Compound & Symmetry & System & Functional & Remark & Result \\
\hline
I4/m Zr5Te4(100) on P-43m Cu3TaSe4(100) & - & - & ML-r2SCAN+rVV10 & this method failed a lab check & work of separation 0.63 J/m² \\
amorphous Ti-Ba-Si-W (18 at.% Ba, 16 at.% Si and 5 at.% W, balance Ti) & - & - & ML-r2SCAN meta-GGA & a learned potential made the glass; the modulus is about 15% above a fully relaxed glass's & Young's modulus 55 GPa \\
Ir$_{2}$Sr$_{2}$Te & P6$_{3}$/mmc & - & ML-r2SCAN meta-GGA & - & predicted band gap 0.00 eV \\
Cs3AlTi2O7 & C2/c & (11-2) surface, from the bulk band edges & ML-r2SCAN meta-GGA & - & ionization potential 5.56 eV \\
Rh$_{4}$Pd$_{2}$Ni$_{2}$Cu$_{9}$La & Pc & - & ML-r2SCAN meta-GGA & - & plasma frequency 3.02 eV \\
Cd0.25Mg0.75Se/AlAs0.1875Sb0.8125 on InP(001) & - & - & ML-HSE06 + SOC & this method failed a lab check & hole barrier from the first layer into the second -1.96 eV \\
fcc Pt & - & dilute Mo impurity & ML-r2SCAN meta-GGA & - & heat of solution from its element -1.81 eV \\
Pt (111)/KTaO$_{3}$ (110) interface & - & - & ML-r2SCAN+rVV10 with HSE06 band edges & - & electron barrier 0.33 eV \\
C8H14NO7V & P-1 & (001) surface & ML-r2SCAN meta-GGA & - & surface energy 0.13 J/m² \\
6H-SiC (000$\bar{1}$) covered by YRh$_{5}$ & - & - & ML-r2SCAN with HSE06 band edges & this method failed a lab check & electron barrier 0.92 eV \\
MgYO$_{2}$F & R3m & - & ML-r2SCAN meta-GGA & - & mean electron mass 0.50 electron masses \\
Fddd RuAl2(001) on P63/mmc MoSe2(0001) & - & - & ML-r2SCAN+rVV10 with HSE06 band edges & - & valence offset (film less substrate) 1.07 eV \\
Cu$_{6}$RhNi & P4/mmm & (111)-oriented surface & ML-r2SCAN meta-GGA & - & work function 4.74 eV \\
C & P63/mmc & dilute Ga solute & ML-r2SCAN+rVV10 & - & heat of solution from its element 6.91 eV \\
VSr$_{2}$O$_{4}$Cl & Pbcm & - & ML-HSE06 hybrid DFT & - & predicted band gap 5.27 eV \\
InAuCa & P$\bar{6}$2m & (10$\bar{1}$2)-oriented surface & ML-r2SCAN meta-GGA & - & work function 3.43 eV \\